Machine-learning estimates:

crystal, space group, theory, density [g/cm³]
Fe27Ni4Sn9W8, C2/m, ML-r2SCAN, 11